Estimated by a model fitted to DFT

Task: estimate the ML-HSE06 result for selenium replacing a nitrogen atom beside an Al_B substitution in bulk hexagonal BN (remark: shallow levels aren't counted).
Answer: ε(0/-1) above the valence band maximum 3.7 eV

Task: estimate the ML-HSE06 result for a complex of Se at a site normally held by O and Mg at a site normally held by Zr at nearest-neighbour separation in monoclinic ZrO2 (remark: shallow levels aren't counted).
Answer: transition level above valence band (+4/+2) 0.88 eV

Q: What does ML-estimated HSE06 give for C on O's site next to interstitial Li in HfZrO4 (space group Pc) (an ordered alloy) (remark: shallow levels aren't counted)?
A: The ε(+3/+1) − E_V is 2.81 eV.

Q: What does ML-predicted HSE06 give for interstitial N immediately neighbouring substitutional Li on the Al site in 2H-AlN (remark: shallow levels aren't counted)?
A: The transition level above valence band (-1/-2) is 3.77 eV.